Crystal, Symmetry, Method, Result
Ge3O12Sb2Tl6, Cm, ML-r2SCAN meta-GGA, optical dielectric constant calculated with r2SCAN 4.7
F5KPd2, Pnma, ML-HSE06 hybrid DFT, ε_inf 2.8
Br5O12PV5W, R3m, "ML-HSE06, on the structure from r2SCAN+U", ε_inf 4.1
Na3O4Pt, P2/c, ML-r2SCAN meta-GGA, ε_inf 7.7
ZnGa2Te4, I-4, ML-r2SCAN meta-GGA, optical dielectric constant calculated with r2SCAN 9
GeIn2La6S14, P3, ML-HSE06 hybrid DFT, ε_inf 6.3
Ag2O11Sb4, Cc, ML-HSE06 hybrid DFT, ε_inf 3.9
NASICON-type AgO12P3Sn2, -, ML-HSE06 hybrid DFT, ε_inf 2.7